Q: What does ML-hybrid DFT (HSE06) give for Y₃Au₃BiSb₃ (space group C2, monoclinic)?
A: The predicted energy band gap is 0.6 eV.

Task: estimate the ML-G0W0 with spin-orbit coupling result for gold dioxide (space group Pna2₁, orthorhombic).
Answer: predicted energy band gap 1.4 eV

Q: What does ML-hybrid DFT (HSE06) give for GaZr₂O₄(AsO₄) (space group I4̄, tetragonal)?
A: The predicted energy band gap is 5.2 eV.

Q: What does ML-hybrid DFT (HSE06) give for AlTeOF₇ (space group Cm, monoclinic)?
A: The predicted energy band gap is 5.3 eV.

Task: estimate the ML model of an optimally tuned hybrid with spin-orbit coupling result for Be₈BAsSe₂S₆ (space group P3m1, trigonal).
Answer: predicted energy band gap 3.0 eV

Task: estimate the ML-hybrid DFT (HSE06) result for La₃SbPN (space group P2₁/m, monoclinic).
Answer: predicted energy band gap 0.1 eV

Q: What does ML-hybrid DFT (HSE06) give for NaGaSiO₄ (space group Cmmm, orthorhombic)?
A: The predicted energy band gap is 5.4 eV.

Task: estimate the ML-DD-RSH-CAM with spin-orbit coupling result for Ba₂SbF₇ (space group P2₁/c, monoclinic).
Answer: predicted energy band gap 8.2 eV